Predictions of a model fitted to DFT (not simulated directly):

According to ML-HSE06 + spin-orbit coupling, the InxGa1−xP (x = 0.5625)/AlxGa1−xP (x = 0.25) heterojunction (substrate: GaP(001)) (remark: this method failed a lab check) has a band offset CBM(Al0.25Ga0.75P) − CBM(In0.5625Ga0.4375P) of 0.07 eV. According to ML-HSE06 + spin-orbit coupling, the AlAs1−xPx (x = 0.9375)/In0.1875Al0.8125As0.3125P0.6875 heterojunction (substrate: Ge(110)) (remark: this method failed a lab check) has a band offset CBM(In0.1875Al0.8125As0.3125P0.6875) − CBM(AlAs0.0625P0.9375) of 0.20 eV. At the ML-HSE06 + spin-orbit coupling level, ZnS0.5625Se0.125Te0.3125/Al0.8125Ga0.1875As0.3125P0.6875 on In0.125Ga0.875P(110) (remark: this method failed a lab check) shows a band offset CBM(Al0.8125Ga0.1875As0.3125P0.6875) − CBM(ZnS0.5625Se0.125Te0.3125) of -0.25 eV. At the ML-HSE06 + spin-orbit coupling level, the InxAl1−xN (x = 0.125)/InxGa1−xN (x = 0.1875) heterojunction (substrate: ZnO(0001)) (remark: this method failed a lab check) shows a band offset CBM(In0.1875Ga0.8125N) − CBM(In0.125Al0.875N) of -1.14 eV. According to ML-HSE06 + spin-orbit coupling, the Cd0.75Mg0.25S0.6875Te0.3125/GaAs1−xSbx (x = 0.75) heterojunction (substrate: ZnTe(001)) (remark: this method failed a lab check) has a band offset CBM(GaAs0.25Sb0.75) − CBM(Cd0.75Mg0.25S0.6875Te0.3125) of 0.07 eV. At the ML-HSE06 + spin-orbit coupling level, In0.5Al0.25Ga0.25As/Al0.5Ga0.5As0.125Sb0.875 on GaAs0.4375Sb0.5625(110) (remark: this method failed a lab check) shows a band offset CBM(Al0.5Ga0.5As0.125Sb0.875) − CBM(In0.5Al0.25Ga0.25As) of 0.69 eV. According to ML-HSE06 + spin-orbit coupling, In0.6875Al0.3125P0.8125Sb0.1875/In0.4375Al0.5625As0.875P0.125 on In0.375Al0.625As(110) (remark: this method failed a lab check) has a band offset CBM(In0.4375Al0.5625As0.875P0.125) − CBM(In0.6875Al0.3125P0.8125Sb0.1875) of 0.01 eV. At the ML-HSE06 + spin-orbit coupling level, the AlxGa1−xP (x = 0.25)/GaSb1−xNx (x = 0.6875) heterojunction (substrate: GaAs(001)) (remark: this method failed a lab check) shows a band offset CBM(GaSb0.3125N0.6875) − CBM(Al0.25Ga0.75P) of 0.05 eV. According to ML-HSE06 + spin-orbit coupling, the InAs1−xPx (x = 0.6875)/In0.25Al0.375Ga0.375As heterojunction (substrate: InP(001)) (remark: this method failed a lab check) has a band offset CBM(In0.25Al0.375Ga0.375As) − CBM(InAs0.3125P0.6875) of 0.30 eV. According to ML-HSE06 + spin-orbit coupling, the Ge1−xSnx (x = 0.09375)/Al0.25Ga0.75As0.9375P0.0625 heterojunction (substrate: GaAs(001)) (remark: this method failed a lab check) has a band offset CBM(Al0.25Ga0.75As0.9375P0.0625) − CBM(Ge0.90625Sn0.09375) of 0.27 eV. According to ML-HSE06 + spin-orbit coupling, the Si1−xGex (x = 0.5)/Sn heterojunction (substrate: Si0.5Ge0.5(001)) (remark: this method failed a lab check) has a band offset CBM(Sn) − CBM(Si0.5Ge0.5) of 0.05 eV. According to ML-HSE06 + spin-orbit coupling, the HgxMg1−xS (x = 0.375)/InxGa1−xP (x = 0.8125) heterojunction (substrate: Al0.875Ga0.125Sb(001)) (remark: this method failed a lab check) has a band offset CBM(In0.8125Ga0.1875P) − CBM(Hg0.375Mg0.625S) of -0.02 eV. According to ML-HSE06 + spin-orbit coupling, the Si0.375Ge0.53125Sn0.09375/Si1−xGex (x = 0.0625) heterojunction (substrate: Ge(110)) (remark: this method failed a lab check) has a band offset CBM(Si0.9375Ge0.0625) − CBM(Si0.375Ge0.53125Sn0.09375) of -0.34 eV. According to ML-HSE06 + spin-orbit coupling, InP/InP0.5Sb0.5 on GaSb(001) (remark: this method failed a lab check) has a band offset CBM(InP0.5Sb0.5) − CBM(InP) of 0.06 eV. At the ML-HSE06 + spin-orbit coupling level, In0.3125Ga0.6875As/InAs on InAs(001) (remark: this method failed a lab check) shows a band offset CBM(InAs) − CBM(In0.3125Ga0.6875As) of -0.08 eV. According to ML-HSE06 + spin-orbit coupling, the HgxZn1−xS (x = 0.375)/In0.125Al0.5625Ga0.3125As0.625P0.375 heterojunction (substrate: Ge(001)) (remark: this method failed a lab check) has a band offset CBM(In0.125Al0.5625Ga0.3125As0.625P0.375) − CBM(Hg0.375Zn0.625S) of 0.81 eV. At the ML-HSE06 + spin-orbit coupling level, In0.625Ga0.375As/GaP0.5625Sb0.4375 on InP(001) (remark: this method failed a lab check) shows a band offset CBM(GaP0.5625Sb0.4375) − CBM(In0.625Ga0.375As) of 0.75 eV. At the ML-HSE06 + spin-orbit coupling level, the In0.5Al0.25Ga0.25As/Al0.875Ga0.125As0.1875Sb0.8125 heterojunction (substrate: In0.5Ga0.5As(001)) (remark: this method failed a lab check) shows a band offset CBM(Al0.875Ga0.125As0.1875Sb0.8125) − CBM(In0.5Al0.25Ga0.25As) of 0.64 eV. At the ML-HSE06 + spin-orbit coupling level, In0.25Ga0.75Sb/AlAs0.25Sb0.75 on InAs0.8125Sb0.1875(001) (remark: this method failed a lab check) shows a band offset CBM(AlAs0.25Sb0.75) − CBM(In0.25Ga0.75Sb) of 0.42 eV. According to ML-HSE06 + spin-orbit coupling, the AlAs1−xSbx (x = 0.9375)/In0.625Al0.375As0.8125Sb0.1875 heterojunction (substrate: GaSb(001)) (remark: this method failed a lab check) has a band offset CBM(In0.625Al0.375As0.8125Sb0.1875) − CBM(AlAs0.0625Sb0.9375) of -0.92 eV. According to ML-HSE06 + spin-orbit coupling, the AlxGa1−xSb (x = 0.8125)/Ge heterojunction (substrate: InP(001)) (remark: this method failed a lab check) has a band offset CBM(Ge) − CBM(Al0.8125Ga0.1875Sb) of -0.58 eV. According to ML-HSE06 + spin-orbit coupling, the Al0.5Ga0.5As0.875Sb0.125/InxGa1−xAs (x = 0.25) heterojunction (substrate: AlSb(001)) (remark: this method failed a lab check) has a band offset CBM(In0.25Ga0.75As) − CBM(Al0.5Ga0.5As0.875Sb0.125) of -0.56 eV. At the ML-HSE06 + spin-orbit coupling level, the AlxGa1−xAs (x = 0.25)/GaAs1−xPx (x = 0.1875) heterojunction (substrate: Al0.25Ga0.75As(001)) (remark: this method failed a lab check) shows a band offset CBM(GaAs0.8125P0.1875) − CBM(Al0.25Ga0.75As) of -0.08 eV. According to ML-HSE06 + spin-orbit coupling, the Si1−xGex (x = 0.09375)/Si0.875Ge0.0625Sn0.0625 heterojunction (substrate: Si0.75Ge0.25(110)) (remark: this method failed a lab check) has a band offset CBM(Si0.875Ge0.0625Sn0.0625) − CBM(Si0.90625Ge0.09375) of -0.02 eV. According to ML-HSE06 + spin-orbit coupling, CdSe0.1875Te0.8125/Hg0.4375Mg0.5625Te on MgS0.0625Te0.9375(110) (remark: this method failed a lab check) has a band offset CBM(Hg0.4375Mg0.5625Te) − CBM(CdSe0.1875Te0.8125) of 0.16 eV. According to ML-HSE06 + spin-orbit coupling, the Si0.75Ge0.15625Sn0.09375/Si1−xSnx (x = 0.09375) heterojunction (substrate: Ge0.875Sn0.125(110)) (remark: this method failed a lab check) has a band offset CBM(Si0.90625Sn0.09375) − CBM(Si0.75Ge0.15625Sn0.09375) of -0.06 eV. At the ML-HSE06 + spin-orbit coupling level, InAs0.1875P0.8125/In0.5625Al0.3125Ga0.125As on In0.375Al0.625As(001) (remark: this method failed a lab check) shows a band offset CBM(In0.5625Al0.3125Ga0.125As) − CBM(InAs0.1875P0.8125) of 0.09 eV. According to ML-HSE06 + spin-orbit coupling, In0.8125Ga0.1875As/In0.375Al0.5Ga0.125As on InP(001) (remark: this method failed a lab check) has a band offset CBM(In0.375Al0.5Ga0.125As) − CBM(In0.8125Ga0.1875As) of 0.66 eV. According to ML-HSE06 + spin-orbit coupling, InP/In0.625Ga0.375As0.75Sb0.25 on In0.75Al0.25As(001) (remark: this method failed a lab check) has a band offset CBM(In0.625Ga0.375As0.75Sb0.25) − CBM(InP) of -0.32 eV. According to ML-HSE06 + spin-orbit coupling, the ZnSe/ZnxMg1−xSe (x = 0.8125) heterojunction (substrate: ZnSe(110)) (remark: this method failed a lab check) has a band offset CBM(Zn0.8125Mg0.1875Se) − CBM(ZnSe) of 0.06 eV. According to ML-HSE06 + spin-orbit coupling, the In0.1875Al0.125Ga0.6875As/GaAs heterojunction (substrate: GaP(001)) (remark: this method failed a lab check) has a band offset CBM(GaAs) − CBM(In0.1875Al0.125Ga0.6875As) of 0.14 eV. According to ML-HSE06 + spin-orbit coupling, the InxAl1−xAs (x = 0.5625)/AlAs1−xSbx (x = 0.25) heterojunction (substrate: In0.375Al0.625As(001)) (remark: this method failed a lab check) has a band offset CBM(AlAs0.75Sb0.25) − CBM(In0.5625Al0.4375As) of 0.27 eV.